Estimates, from a fitted model

# ML-estimated bulk modulus [GPa]; ML-estimated formation enthalpy [eV atom⁻¹]
WHfO4: 226, -2.9
W2Pd2Zn2Pr2O13: 134, -2.3
Mg2SrNaF7: 71, -3.8
Ba3Cs3F27Mn6Mo: 44.7, -3.2
CuFe4Sb12: 91, -0.08
hexagonal TiSc (P63/mmc): 73, -0.08
Ti2Y5O12: 144, -3.8
Gd0.94Yb0.06Pd3B0.44: 147, -0.80
Ga3IrSr: 82, -0.59
TiNbAlB: 162, -0.65
cubic NRb3 (Pm-3m): 10.1, 0.11
Mn2.43Fe0.094Cu0.376Ca0.12Ga1.98Si3O12: 165, -2.6
YFe1.93Ir0.07: 103, -0.14
AlTe: 27.9, -0.52
Sr0.7Ba0.3: 11.1, -0.03
Ca2.99Mg0.01Al0.04Fe1.96Ge3O12: 145, -2.4